These calculated values have been blurred a little, so none is exact

Q: What does approximate HSE06 give for a complex of a vacancy on the Be site and a H_i interstitial in wurtzite BeO (P63mc)?
A: The charge transition level (0/-1) below the conduction band minimum is 7.87 eV.

Task: estimate the approximate HSE06 result for a complex of a F atom occupying a N site and Mn at a Ga site in wurtzite GaN (P63mc).
Answer: depth of the +2/+1 level below the CBM 2.18 eV

Task: estimate the approximate HSE06 result for the La_Hf-V_O pair in HfO2 (Pca21).
Answer: CBM-referenced depth of ε(-1/-3) 0.55 eV

Task: estimate the approximate HSE06 result for N on O's site next to W on In's site in InGaZnO4 (P2/m) (an ordered alloy) (remark: N_O–W_In(+5) is lower with its parts further apart; the host may rearrange around N_O–W_In(+5); N_O–W_In(+5) may not be converged).
Answer: distance of the +5/+2 level below the conduction band 2.39 eV

Q: What does approximate HSE06 give for an interstitial C atom with one Au atom in place of a host Si atom as its nearest neighbour in silicon (remark: Au_Si–C_i(-1) can rearrange into a lower defect; Au_Si–C_i can rearrange into a lower defect)?
A: The E_C − ε(0/-1) is 0.35 eV.